Q: What does ML-r²SCAN+rVV10 with HSE06 band edges give for a Li$_{2}$S(110)/Bi$_{2}$SiO$_{5}$(100) junction?
A: The VBO (Li$_{2}$S relative to Bi$_{2}$SiO$_{5}$) is 1.08 eV.

Q: What does ML-r²SCAN+rVV10 with HSE06 band edges give for a SnTe(110)/GaAs(100) junction?
A: The VBO (SnTe relative to GaAs) is 0.48 eV.

Task: estimate the ML-r²SCAN+rVV10 with HSE06 band edges result for a BaTi$_{2}$O$_{5}$(10$\bar{1}$)/GaSb(111)A junction, fit 2.
Answer: VBO (BaTi$_{2}$O$_{5}$ relative to GaSb) -3.33 eV

Task: estimate the ML-r²SCAN+rVV10 with HSE06 band edges result for a Ga$_{2}$Se$_{3}$(010)/cubic ZrO$_{2}$(111) junction.
Answer: VBO (Ga$_{2}$Se$_{3}$ relative to ZrO$_{2}$) 2.62 eV

Task: estimate the ML-r²SCAN+rVV10 with HSE06 band edges result for a hexagonal CdSe(0001)A/SrF$_{2}$(111) junction.
Answer: VBO (CdSe relative to SrF$_{2}$) 4.24 eV

Q: What does ML-r²SCAN+rVV10 with HSE06 band edges give for a ScTaO$_{4}$(110)/Sr$_{2}$Ta$_{2}$O$_{7}$(010) junction?
A: The VBO (ScTaO$_{4}$ relative to Sr$_{2}$Ta$_{2}$O$_{7}$) is 0.33 eV.

Q: What does ML-r²SCAN+rVV10 with HSE06 band edges give for a CsHgF$_{3}$(110)/trigonal SiO$_{2}$(10$\bar{1}$1) junction, fit 3?
A: The VBO (CsHgF$_{3}$ relative to SiO$_{2}$) is 1.92 eV.

Q: What does ML-r²SCAN+rVV10 with HSE06 band edges give for a SrHfO$_{3}$(010)/NdBO$_{3}$(100) junction (remark: 4f levels left out)?
A: The VBO (SrHfO$_{3}$ relative to NdBO$_{3}$) is 0.24 eV.

Q: What does ML-r²SCAN+rVV10 with HSE06 band edges give for C2/m BiSe2(100) on P63/mmc WS2(0001)?
A: The VBO (BiSe$_{2}$ relative to WS$_{2}$) is -0.04 eV.

Q: What does ML-r²SCAN+rVV10 with HSE06 band edges give for a Sb$_{2}$TeSe$_{2}$(0001)/CuInS$_{2}$(101) junction?
A: The VBO (Sb$_{2}$TeSe$_{2}$ relative to CuInS$_{2}$) is 0.32 eV.

Q: What does ML-r²SCAN+rVV10 with HSE06 band edges give for R-3c GaF3(0001) on P42/mnm ZnF2(100)?
A: The VBO (GaF$_{3}$ relative to ZnF$_{2}$) is -1.19 eV.

Task: estimate the ML-r²SCAN+rVV10 with HSE06 band edges result for a Nb$_{2}$O$_{5}$(001)/GaAs(111)B junction, fit 2.
Answer: VBO (Nb$_{2}$O$_{5}$ relative to GaAs) -3.75 eV

Task: estimate the ML-r²SCAN+rVV10 with HSE06 band edges result for a CaF$_{2}$(111)/Zr$_{3}$GeO$_{8}$(001) junction.
Answer: VBO (CaF$_{2}$ relative to Zr$_{3}$GeO$_{8}$) -2.01 eV

Task: estimate the ML-r²SCAN+rVV10 with HSE06 band edges result for an AgIn$_{5}$Se$_{8}$(001)/SiB$_{3}$(100) junction, fit 2.
Answer: VBO (AgIn$_{5}$Se$_{8}$ relative to SiB$_{3}$) 0.59 eV

Q: What does ML-r²SCAN+rVV10 with HSE06 band edges give for Fm-3m PrN(100) on I-42d CuGaSe2(110) (remark: 4f levels left out)?
A: The VBO (PrN relative to CuGaSe$_{2}$) is -0.08 eV.

Q: What does ML-r²SCAN+rVV10 with HSE06 band edges give for a rhombohedral MoS$_{2}$(0001)/Hg$_{2}$GeSe$_{4}$(001) junction?
A: The VBO (MoS$_{2}$ relative to Hg$_{2}$GeSe$_{4}$) is -0.07 eV.

Q: What does ML-r²SCAN+rVV10 with HSE06 band edges give for a NdAlO$_{3}$(01$\bar{1}$2)/Y$_{6}$WO$_{12}$(11$\bar{2}$0) junction, fit 4 (remark: 4f levels left out)?
A: The VBO (NdAlO$_{3}$ relative to Y$_{6}$WO$_{12}$) is 0.49 eV.

Q: What does ML-r²SCAN+rVV10 with HSE06 band edges give for a LaFeO$_{3}$(110)/Ba$_{3}$As$_{2}$O$_{8}$(0001) junction?
A: The VBO (LaFeO$_{3}$ relative to Ba$_{3}$As$_{2}$O$_{8}$) is 1.31 eV.

Task: estimate the ML-r²SCAN+rVV10 with HSE06 band edges result for a cubic CuI(110)/CuInSe$_{2}$(110) junction.
Answer: VBO (CuI relative to CuInSe$_{2}$) -0.02 eV

Q: What does ML-r²SCAN+rVV10 with HSE06 band edges give for a Sr$_{2}$In$_{2}$O$_{5}$(100)/TiPtGe(100) junction?
A: The VBO (Sr$_{2}$In$_{2}$O$_{5}$ relative to TiPtGe) is -1.26 eV.

Task: estimate the ML-r²SCAN+rVV10 with HSE06 band edges result for a Sc$_{2}$Te$_{3}$(001)/Sb$_{2}$Se$_{3}$(100) junction.
Answer: VBO (Sc$_{2}$Te$_{3}$ relative to Sb$_{2}$Se$_{3}$) 1.07 eV

Q: What does ML-r²SCAN+rVV10 with HSE06 band edges give for a Mg$_{3}$Sb$_{2}$(0001)/GaAs(100) junction, fit 2?
A: The VBO (Mg$_{3}$Sb$_{2}$ relative to GaAs) is 0.04 eV.

Q: What does ML-r²SCAN+rVV10 with HSE06 band edges give for a BaMg$_{2}$P$_{2}$(0001)/ε-GaSe(0001) junction, fit 2?
A: The VBO (BaMg$_{2}$P$_{2}$ relative to GaSe) is 1.16 eV.

Task: estimate the ML-r²SCAN+rVV10 with HSE06 band edges result for a SrF$_{2}$(111)/BeSe(110) junction.
Answer: VBO (SrF$_{2}$ relative to BeSe) -4.91 eV

Task: estimate the ML-r²SCAN+rVV10 with HSE06 band edges result for a RbIO$_{3}$(11$\bar{2}$0)/AlInAs$_{2}$(001) [zincblende (100)] junction.
Answer: VBO (RbIO$_{3}$ relative to AlInAs$_{2}$) -2.82 eV

Q: What does ML-r²SCAN+rVV10 with HSE06 band edges give for F-43m ZnS(100) on Fm-3m MgS(100)?
A: The VBO (ZnS relative to MgS) is 0.45 eV.

Q: What does ML-r²SCAN+rVV10 with HSE06 band edges give for a CaZn$_{2}$P$_{2}$(0001)/MgI$_{2}$(0001) junction?
A: The VBO (CaZn$_{2}$P$_{2}$ relative to MgI$_{2}$) is 2.59 eV.

Q: What does ML-r²SCAN+rVV10 with HSE06 band edges give for a RbAlF$_{4}$(001)/orthorhombic SrZrO$_{3}$(010) junction?
A: The VBO (RbAlF$_{4}$ relative to SrZrO$_{3}$) is -2.91 eV.

Task: estimate the ML-r²SCAN+rVV10 with HSE06 band edges result for a CdCN$_{2}$(01$\bar{1}$2)/RbBr(110) [Pm$\bar{3}$m] junction.
Answer: VBO (CdCN$_{2}$ relative to RbBr) 1.13 eV

Task: estimate the ML-r²SCAN+rVV10 with HSE06 band edges result for a BaSnO$_{3}$(110)/Bi$_{2}$Al$_{4}$O$_{9}$(100) junction, fit 2.
Answer: VBO (BaSnO$_{3}$ relative to Bi$_{2}$Al$_{4}$O$_{9}$) -0.68 eV

Q: What does ML-r²SCAN+rVV10 with HSE06 band edges give for a Cs$_{2}$S(001)/CuGaSe$_{2}$(110) junction, fit 2?
A: The VBO (Cs$_{2}$S relative to CuGaSe$_{2}$) is -0.05 eV.

Task: estimate the ML-r²SCAN+rVV10 with HSE06 band edges result for Immm Rb2PtS2(011) on P63/mmc MoS2(0001), fit 2.
Answer: VBO (Rb$_{2}$PtS$_{2}$ relative to MoS$_{2}$) 0.64 eV